1. Pd₃Ta₂Se₈ (No. 55), cobalt substitutional on tantalum (Co_Ta): ML-r2SCAN with HSE06 band edges (remark: further charges may be stable) transition level ε(+/0) measured from the VBM 0.35 eV
2. Cd₀.₅Hg₀.₅S/GaP₀.₅₆₂₅As₀.₄₃₇₅ heterojunction on a (001) In₀.₁₂₅Ga₀.₈₇₅P substrate: ML-HSE06 + SOC (remark: this method failed a lab check) valence band discontinuity ΔE_v (positive if higher in Hg₀.₅Cd₀.₅S) -0.54 eV
3. Re₃Ge (No. 86), paired Re-on-Ge and Ge-on-Re antisites, charge: 0: ML-r2SCAN formation energy of a pair of neighbouring anti-site defects 1.76 eV
4. GaCu₄Ca₂Si (No. 164): ML-r2SCAN ΔE_f -0.31 eV atom⁻¹
5. Sc4P3S (Cmmm), (201) surface: ML-r2SCAN E_surf 0.77 J m⁻²
6. AgK₃Cs₃F₅ (No. 77): ML-r2SCAN+rVV10 electron band mass 0.98 m_e
7. Ta4C3O (Pm-3m), (100) surface: ML-r2SCAN r²SCAN adsorption energy of N -0.80 eV
8. OsCeSr₂O₆ (No. 194): ML-r2SCAN predicted E_gap 0.10 eV